compound  space group  case  theory  remark  defect's formation energy in mid-gap, under the growth that favours it [eV]
InAlS3  P61  Cu on Al's site  an ML model of the study of a defect (r²SCAN, against HSE06's band edges, with one trapped carrier's self-interaction removed)  further charges may be stable  0.9